# Values estimated by a neural network for materials that may not exist (not simulated directly)

Within ML-r²SCAN+rVV10, the (001) facet of tetragonal Hf<sub>2</sub>TaBi (space group P4/nmm) is found to have a specific surface energy of 0.22 J m⁻².
Within ML-r2SCAN, monoclinic MgAl<sub>2</sub>GeP<sub>4</sub> (space group Pc) is found to have an estimated VBM–CBM gap of 1.74 eV.
Within ML-r²SCAN+rVV10, amorphous In-Ta-Zn-O (cation ratio In:Ta:Zn = 58:27:15) (remark: a learned potential made the glass) is found to have a dens. of 7.24 g cm⁻³.
the cubic Pb(110)/cubic Rh(100) interface, fit 2 was studied in ML-r²SCAN+rVV10 (remark: this method failed a lab check), where its work of separation per unit area equals 3.02 J m⁻².
Within ML-DD-RSH-CAM, interstitial Ge in CaAg2GeS4 (space group I-42m) (remark: further charges may be stable) is found to have a (+/0) charge transition level above the VBM of 1.41 eV.
The (100) surface of MnCrSe2 (space group C2/m) was studied in ML-r2SCAN, where its ionization potential equals 5.12 eV.
Within ML-r²SCAN+rVV10, amorphous Al<sub>35.2</sub>Y<sub>8.2</sub>O<sub>39.6</sub>N<sub>17</sub> (remark: a learned potential made the glass) is found to have a Young's modulus of elasticity of 157 GPa.
a-SiO<sub>2</sub>/(Cs,Sc)O<sub>x</sub>/a-HfO<sub>2</sub> (interlayer with Cs:Sc = 50:50 and 10.9×10¹⁴ cations cm⁻²) was studied in ML-r2SCAN (remark: a learned potential made the glass; this method failed a lab check; the HfO2 is largely crystalline), where its change in threshold voltage equals -1.089 V.
Within ML-r²SCAN+rVV10, CoCuZnSiTe4 (space group I-4) (at 300 K) is found to have an isotopically pure lattice thermal conductivity of 8.9 W/(m·K).
Within ML-r²SCAN+rVV10 with HSE06 band edges, orthorhombic V<sub>2</sub>C(010) on top of trigonal BiPO<sub>4</sub>(10-10) (remark: this method failed a lab check) is found to have an electron barrier height of 1.73 eV.
Within an ML model of a dielectric-dependent hybrid+SOC, the interface of Na<sub>0.5</sub>K<sub>0.5</sub>NbO<sub>3</sub> with BaSn<sub>0.25</sub>Zr<sub>0.75</sub>O<sub>3</sub> on SrZrO<sub>3</sub>(001) (remark: this method failed a lab check) is found to have a VBO (K<sub>0.5</sub>Na<sub>0.5</sub>NbO<sub>3</sub> relative to BaZr<sub>0.75</sub>Sn<sub>0.25</sub>O<sub>3</sub>) of 0.69 eV.
Within ML-r²SCAN+rVV10, amorphous Te-Sb-Ge (41 at.% Sb and 11 at.% Ge, balance Te) (remark: a learned potential made the glass) is found to have a Young's modulus of elasticity of 23.2 GPa.
Sc<sub>i</sub> in tetragonal CuScO<sub>2</sub> (space group I-42d) was studied in ML-DD-RSH-CAM (remark: further charges may be stable), where its (0/-) charge transition level above the VBM equals 3.57 eV.
The (110) surface of Mn5Ga2Hf (space group I4/mmm) was studied in ML-r2SCAN, where its WF equals 4.13 eV.
Within ML-r²SCAN with HSE06 band edges, H<sub>i</sub> in orthorhombic CuHg<sub>2</sub>InS<sub>4</sub> (space group Pmn2<sub>1</sub>) (remark: further charges may be stable) is found to have a (+/0) charge transition level above the VBM of 0.71 eV.
Within ML-PBEsol, monoclinic Ba<sub>6</sub>Pt<sub>2</sub>P (space group C2/m) is found to have an electron-phonon resistivity at 300 K of 70 μΩ cm.